Machine-learning estimates for materials that may not exist (not simulated directly)

ML-r2SCAN on a learned potential's paths run on orthorhombic AlCrZr in Amm2, no. 38, V_Cr migration, path: the easiest finished: migration barrier = 1.2 eV
ML-r2SCAN on a learned potential's paths run on monoclinic In2O7Si2 in C2/m, no. 12, V_In migration, ion charge: 3, path: the easiest finished: migration barrier = 1.9 eV
ML-r2SCAN on a learned potential's paths run on cubic Au3Zr in Pm-3m, no. 221, V_Au migration, path: the easiest finished: migration barrier = 0.5 eV
ML-r2SCAN on a learned potential's paths run on rhombohedral C3Ga2Hf5 in R-3m, no. 166, V_Hf migration, path: the easiest finished: migration barrier = 3.4 eV